Estimated by a model fitted to DFT

MoSi2 (110) (I4/mmm) covered by ZrRh3 (100) (Pm-3m)
functional: ML-r2SCAN+rVV10
ideal work of separation (W_sep): 4.9 J/m2

interface between Ca (111) and Si-terminated Mo5Si3 (110) (W5Si3 type)
functional: ML-r2SCAN+rVV10
remark: this method has passed no lab check, and failed one on pairs that react
separation work: 2.25 J/m2

interface between AgMg (110) and CaF2 (111) (fluorite type)
functional: ML-r2SCAN+rVV10
remark: this method failed a lab check: a work of adhesion's change between two substrates
separation work: 0.56 J/m2

Sc5Si3 (0001) (P6_3/mcm) covered by Zr5Si3 (0001) (P6_3/mcm)
functional: ML-r2SCAN+rVV10
ideal work of separation (W_sep): 3.67 J/m2

AuBr (001) (P4_2/ncm) covered by LaPd3 (100) (Pm-3m)
functional: ML-r2SCAN+rVV10
remark: this method failed a lab check: work of separation
ideal work of separation (W_sep): 1.2 J/m2

R-3m B13C2(01-15) on P-6m2 WC(10-11)
functional: ML-r2SCAN+rVV10
ideal work of separation (W_sep): 3.85 J/m2

ZrTe (10-11) (P-6m2) covered by ScSi (010) (Cmcm)
functional: ML-r2SCAN+rVV10
ideal work of separation (W_sep): 2.09 J/m2

Fd-3m YIr2(100) on P-4m2 Si3Ge(112) [diamond structure (110)]
functional: ML-r2SCAN+rVV10
remark: this method failed a lab check: work of separation
ideal work of separation (W_sep): 3.87 J/m2

ZrN (100) (Fm-3m) covered by Y5Si3 (10-10) (P6_3/mcm)
functional: ML-r2SCAN+rVV10
ideal work of separation (W_sep): 1.79 J/m2

Fm-3m NiSi2(111) on Fddd Ag2SO4(001)
functional: ML-r2SCAN+rVV10
remark: this method failed a lab check: work of separation
ideal work of separation (W_sep): 1.37 J/m2

Ga(010) on NbC(001) (rock salt structure)
functional: ML-r2SCAN+rVV10
remark: this method has passed no lab check, and failed one on pairs that react
separation work: 1.57 J/m2

BaAu2P4 (001) (Fddd) covered by ErMg (100) (Pm-3m)
functional: ML-r2SCAN+rVV10
remark: this method failed a lab check: work of separation
ideal work of separation (W_sep): 2.92 J/m2

interface between Os (0001) and MoC (10−11) (tungsten carbide type)
functional: ML-r2SCAN+rVV10
remark: this method has passed no lab check, and failed one on pairs that react
separation work: 4.8 J/m2

CuMnAs (100) (P4/nmm) covered by PdSb2 (100) (Pa-3)
functional: ML-r2SCAN+rVV10
ideal work of separation (W_sep): 1.53 J/m2

Ag (100) (Fm-3m) covered by ZrIr3 (100) (Pm-3m)
functional: ML-r2SCAN+rVV10
ideal work of separation (W_sep): 3.8 J/m2

Pnma NiGe(001) on P63/mmc Ti(0001)
functional: ML-r2SCAN+rVV10
ideal work of separation (W_sep): 3.84 J/m2